Learned estimates of DFT results:

With ML-r2SCAN+rVV10, quasi-harmonic to first order, we obtain for BaAgBi₃ (Pmn2₁) a r2SCAN-calculated average linear thermal expansivity at room temperature of 18.2 10⁻⁶/K.

With ML-r2SCAN, quasi-harmonic to first order, we obtain for Nb₃AlTa₈ (P6/mmm) a r2SCAN-calculated average linear thermal expansivity at room temperature of 6.3 10⁻⁶/K.

With ML-r2SCAN, quasi-harmonic to first order, we obtain for BeO₃N₄ (Cmmm) a r2SCAN-calculated average linear thermal expansivity at room temperature of 21.7 10⁻⁶/K.

With ML-r²SCAN, we obtain for Sm₂TeCS (C2/c) an orientation-averaged linear expansion coefficient α(300 K) of 11.0 10⁻⁶/K.

With ML-r2SCAN, quasi-harmonic to first order, we obtain for Na₆BeO₄ (P6₃/mmc) a r2SCAN-calculated average linear thermal expansivity at room temperature of 20.0 10⁻⁶/K.

Calculations on ScMn₆Ge₆ (P6/mmm) with ML-r²SCAN yield an orientation-averaged linear expansion coefficient α(300 K) of 12.4 10⁻⁶/K.

With ML-r2SCAN, quasi-harmonic to first order, we obtain for AgSi (Pnma) a r2SCAN-calculated average linear thermal expansivity at room temperature of 16.4 10⁻⁶/K.

Calculations on Ca₂Pt₂Ge₂B (C2/m) with ML-r2SCAN, quasi-harmonic to first order yield a r2SCAN-calculated average linear thermal expansivity at room temperature of 12.0 10⁻⁶/K.

With ML-r2SCAN, quasi-harmonic to first order, we obtain for strontium molybdate (I4₁/a) a r2SCAN-calculated average linear thermal expansivity at room temperature of 12.0 10⁻⁶/K.

With ML-r2SCAN, quasi-harmonic to first order, we obtain for LaTeAl₂ (Cmcm) a r2SCAN-calculated average linear thermal expansivity at room temperature of 13.5 10⁻⁶/K.

With ML-r2SCAN, quasi-harmonic to first order, we obtain for Ba4Si3Ge3Pt2 (I4/mmm) a r2SCAN-calculated average linear thermal expansivity at room temperature of 13.3 10⁻⁶/K.

With ML-r²SCAN, we obtain for CsGeB3O7 (Pna21) an orientation-averaged linear expansion coefficient α(300 K) of 11.7 10⁻⁶/K.

Calculations on Fe₃O₃N (P6₃/m) with ML-r2SCAN, quasi-harmonic to first order yield a r2SCAN-calculated average linear thermal expansivity at room temperature of 4.7 10⁻⁶/K.

With ML-r2SCAN, quasi-harmonic to first order, we obtain for SrZnGa₂Si (Imm2) a r2SCAN-calculated average linear thermal expansivity at room temperature of 16.8 10⁻⁶/K.

With ML-r²SCAN, we obtain for La₄As₃ (I4̄3d) an orientation-averaged linear expansion coefficient α(300 K) of 12.2 10⁻⁶/K.

With ML-r²SCAN, we obtain for SbAs₃ (R3) an orientation-averaged linear expansion coefficient α(300 K) of 11.5 10⁻⁶/K.

With ML-r2SCAN, quasi-harmonic to first order, we obtain for ZnSnSbP (I2₁2₁2₁) a r2SCAN-calculated average linear thermal expansivity at room temperature of 7.1 10⁻⁶/K.

Calculations on Cd2SeS (P3m1) with ML-r²SCAN yield an orientation-averaged linear expansion coefficient α(300 K) of 4.0 10⁻⁶/K.

With ML-r2SCAN, quasi-harmonic to first order, we obtain for V₃AlB₈ (P6/mmm) a r2SCAN-calculated average linear thermal expansivity at room temperature of 6.7 10⁻⁶/K.

With ML-r²SCAN, we obtain for Ta₂Nb₃In (P4/mmm) an orientation-averaged linear expansion coefficient α(300 K) of 7.3 10⁻⁶/K.

Calculations on KSrLaV2O8 (R3m) with ML-r²SCAN yield an orientation-averaged linear expansion coefficient α(300 K) of 12.4 10⁻⁶/K.

With ML-r²SCAN, we obtain for Ga₄SeS₃ (P6₃/mmc) an orientation-averaged linear expansion coefficient α(300 K) of 9.9 10⁻⁶/K.

Calculations on copper scandium oxide (R3̄m) with ML-r²SCAN yield an orientation-averaged linear expansion coefficient α(300 K) of 3.8 10⁻⁶/K.

With ML-r²SCAN, we obtain for TaNaO3 (P3m1) an orientation-averaged linear expansion coefficient α(300 K) of 11.8 10⁻⁶/K.